Estimates, from a fitted model

# ML-estimated Poisson's ratio σ; ML-estimated volume per atom [Å³/atom]; ML-estimated formation energy [eV/atom]; ML-estimated Vickers hardness [GPa]; ML-estimated bulk modulus [GPa]
Eu2SiTeO4: 0.29 15.66 -3.0 6.2 101
Rb2PbN2: 0.29 24.7 0.01 1.74 27.3
SrH4SeO6: 0.32 11.52 -1.5 1.48 36.3
SrGa0.43Al0.57Ge: 0.20 25.0 -0.55 3.63 51
Ge0.7Sb0.3: 0.24 23.8 0.03 3.39 52
OPAl: 0.24 13.32 -1.9 10.1 104
Zr2BAu: 0.30 16.78 -0.71 7.7 154
B2HoNbO7: 0.29 11.02 -3.1 9.5 142
Sm2SrFe1.85Al0.15O7: 0.30 12.55 -2.9 7.7 160
Nd3NbP6O22: 0.28 13.74 -3.0 6.5 66
Ga2Ge2O8Pb: 0.32 14.36 -1.9 5.2 71
MnNb2C: 0.27 13.48 -0.37 8.0 202
CrCoBe: 0.26 10.06 -0.16 8.2 199
FCrO6: 0.27 14.14 -0.9 1.59 13.4
Sr0.94Ba0.06O: 0.24 17.37 -3.0 4.56 90
Ti6V4Ta7N3: 0.29 14.57 -0.61 9.7 214